Estimated by a model fitted to DFT

Crystal & Theory & Remark & Work of separation [J/m²] \\
\hline
Ta(100) [Im-3m]/NaBr(110) [Fm-3m] junction & ML-estimated r2SCAN+rVV10 & this method failed a lab check: work of separation & 0.6 \\
Pm-3m Ti3AlN(110) on I41md TaAs(101) & ML-estimated r2SCAN+rVV10 & - & 3.8 \\
HgCdTe2(001) [P-4m2] [zincblende (100)]/CuGaSe2(110) [I-42d] junction & ML-estimated r2SCAN+rVV10 & - & 0.2 \\
Nb2Se(001) [C2/m]/NdCd(100) [Pm-3m] junction & ML-estimated r2SCAN+rVV10 & - & 1.9 \\